| Formula | Symmetry | Case | Method | Remark | Result |
|---|---|---|---|---|---|
| GaAs0.625P0.125Sb0.25/In0.1875Al0.8125As0.1875P0.8125 on a (110) Ge substrate | - | - | ML-HSE06 + SOC | this method failed a lab check | CBO (second layer relative to the first layer) -0.12 eV |
| BiNiSb7Ti18 | R-3m | - | ML-r²SCAN | - | intrinsic resistivity at 300 K 117 micro-ohm cm |
| Al0.25Ga0.75N/In0.0625Al0.8125Ga0.125N on a (0001) Cd0.1875Zn0.8125O substrate | - | - | ML-HSE06 + SOC | this method failed a lab check | CBO (second layer relative to the first layer) 0.52 eV |
| solid solution of cadmium in molybdenum at a temperature of 550 K | - | - | ML-r²SCAN | - | free energy of grain boundary segregation -1.01 eV |
| amorphous Ti0.9Al0.1O1.95 gate dielectric on 4H-SiC | - | - | ML-r2SCAN with hybrid band edges | a learned potential made the glass; this method failed a lab check | conduction band offset (CBO, the insulator relative to the semiconductor) -0.38 eV |
| Ga3Li3Se5Te3 | Cc | V_Li | ML-HSE | further charges may be stable | (0/-1) level relative to the valence band maximum 0.31 eV |
| amorphous S0.4As0.34Sb0.19Te0.07 | - | - | an ML model of a learned potential | - | mass density ρm 4.06 g/cm³ |
| GaNbO4 (gallium niobate) | Pnc2 | - | ML-r²SCAN | - | electron effective mass m* 2.63 m₀ |
| Si0.21875Ge0.78125/GaAs on a (110) Si substrate | - | - | ML-HSE06 + SOC | this method failed a lab check | CBO (second layer relative to the first layer) 0.20 eV |
| MgCaNb4O12 | Cmmm | (100) surface | an ML model of the study of adsorption in HSE06 (starting from r2SCAN's structures) | - | sulfur adsorption energy calculated with the HSE06 hybrid functional 0.79 eV |
| TlNb2PS10 | Pc | - | ML-r2SCAN+rVV10 | - | effective hole mass 3.3 m₀ |
| BaSrAlTaO6 | P63/mmc | - | an ML model of an optimally tuned hybrid with spin-orbit coupling | - | predicted band gap Eg 5.56 eV |
| B2Cu3Si3 | R-3 | - | ML-r²SCAN | - | modulus of rigidity 58 GPa |
| FGaO4W | C2/m | W_Ga, Δμ at the growth limit of lowest defect ΔHf | ML-r2SCAN with HSE06 band edges | further charges may be stable | defect formation energy with EF halfway between the VBM and CBM 0.37 eV |
| amorphous Al0.56Y0.28Hf0.16O1.58 | - | - | ML-r2SCAN with HSE06's shift | a learned potential made the glass; this method failed a lab check | predicted optical band gap Eg from the Tauc plot 5.83 eV |
| CsN3 (cesium azide) | P4/mmm | - | ML-r2SCANh | - | ΔEf -0.16 eV atom⁻¹ |